Compound  Symmetry  System  Functional  Remark  Result
Ge0.21875Si0.78125/Si0.0625Ge0.90625Sn0.03125 heterojunction, (001) orientation, at the in-plane lattice constant of GaAs  -  -  ML-HSE06 + SOC  this method failed a lab check  conduction-band edge of Si0.0625Ge0.90625Sn0.03125 above that of Si0.78125Ge0.21875 0.5 eV
monoclinic InSb3Se6  #11  (101) surface plane  ML-r2SCAN+rVV10  -  IP 5.2 eV
LaGe on InAlAs2(110)  -  -  ML-r2SCAN with HSE06 band edges  this method failed a lab check  electron barrier height 0.3 eV
Ge48Se14S38 glass (at.%)  -  -  ML-r2SCAN+D3  a learned potential made the glass  formation energy -0.2 eV atom⁻¹
InP/Al0.5625In0.4375As heterojunction, (001) orientation, at the in-plane lattice constant of In0.75Al0.25As  -  -  ML-HSE06 + SOC  this method failed a lab check  conduction-band edge of In0.4375Al0.5625As above that of InP 0.3 eV
rhombohedral Sr2CsAs  #166  -  ML-DFT (r2SCAN)  without LO-TO splitting  top zone-centre optical mode 161 1/cm
Ge18As25Te57 glass (at.%)  -  -  ML-r2SCAN with HSE06's shift  a learned potential made the glass; this method failed a lab check  estimated Tauc optical gap 0.7 eV
BeB31ON31  R3m  -  ML-DFT (r2SCAN)  -  Tr(κL)/3 of the isotopically pure material at 300 K (BTE, r2SCAN functional) 178 W m-1 K-1
TiSi2(001) (Cmcm) grown on Ga2O3(01-12) (R-3c)  -  -  ML-r2SCAN+rVV10  this method failed a lab check  work per unit area to separate the interface into two free surfaces 1.8 J/m²
ML MoTe2 on a HfTe2 electrode  -  -  ML-r2SCAN+rVV10 with HSE06 band edges  this method failed a lab check  electron barrier height 1.1 eV
cubic Gd2MgO4  #227  temperature: 300 K  ML-r2SCAN+U  -  isotopically pure lattice thermal conductivity 11 W m-1 K-1
As5Se71S24 glass (at.%)  -  -  ML-r2SCAN+rVV10  a learned potential made the glass  formation energy 0.1 eV atom⁻¹